1. ZnxCd1−xSe (x = 0.4375)/AlP, strained to GaAs (001): ML-HSE06+SOC (remark: this method failed a lab check) electron barrier from the first layer into the second 0.20 eV
2. AlxGa1−xP (x = 0.75)/Al0.875Ga0.125As0.625P0.375, strained to GaP (001): ML-HSE06+SOC (remark: this method failed a lab check) electron barrier from the first layer into the second -0.03 eV
3. In0.0625Al0.75Ga0.1875As0.5625P0.4375/ZnSe, strained to GaAs (110): ML-HSE06+SOC (remark: this method failed a lab check) electron barrier from the first layer into the second -0.15 eV
4. InxGa1−xAs (x = 0.125)/Ge, strained to Si (001): ML-HSE06+SOC (remark: this method failed a lab check) electron barrier from the first layer into the second 0.12 eV
5. GaAs1−xSbx (x = 0.5)/InxAl1−xAs (x = 0.5625), strained to GaSb (110): ML-HSE06+SOC (remark: this method failed a lab check) electron barrier from the first layer into the second 0.07 eV
6. GaAs/Al0.25Ga0.75As on AlP(001): ML-HSE06+SOC (remark: this method failed a lab check) electron barrier from the first layer into the second 0.02 eV
7. Al0.6875Ga0.3125Sb/In0.875Al0.125As0.1875P0.8125 on InP(001): ML-HSE06+SOC (remark: this method failed a lab check) electron barrier from the first layer into the second -0.51 eV
8. AlSb/In0.0625Al0.4375Ga0.5Sb, strained to AlAs0.0625Sb0.9375 (001): ML-HSE06+SOC (remark: this method failed a lab check) electron barrier from the first layer into the second -0.12 eV
9. In0.1875Ga0.8125As0.5625P0.4375/Al0.4375Ga0.5625As0.125Sb0.875, strained to AlAs0.55Sb0.45 (001): ML-HSE06+SOC (remark: this method failed a lab check) electron barrier from the first layer into the second 0.66 eV
10. GaSb/In0.3125Al0.4375Ga0.25Sb, strained to Al0.4375Ga0.5625Sb (001): ML-HSE06+SOC (remark: this method failed a lab check) electron barrier from the first layer into the second 0.35 eV
11. Al0.75Ga0.25As0.1875P0.8125/In0.6875Al0.25Ga0.0625As0.4375P0.5625, strained to GaAs (001): ML-HSE06+SOC (remark: this method failed a lab check) electron barrier from the first layer into the second 0.12 eV
12. CdS/InxGa1−xAs (x = 0.375), strained to GaAs (001): ML-HSE06+SOC (remark: this method failed a lab check) electron barrier from the first layer into the second 0.22 eV